Estimates for ideal, clean interfaces

With surrogate r²SCAN+rVV10, we obtain for the CuAu(101)/SrF₂(110) (fluorite structure) interface (remark: this method failed a lab check: a work of adhesion's change between two substrates) a W_sep of 0.5 J/m^2.
Calculations on I4/m Ti5Te4(100) on I41/amd YSi2(101) with surrogate r²SCAN+rVV10 yield a W_sep of 0.9 J/m^2.